Estimates for ideal, clean interfaces

film of Sr3BiN (110) on FeP2 (010) by ML-r2SCAN+rVV10 => work of separation 0.95 J/m²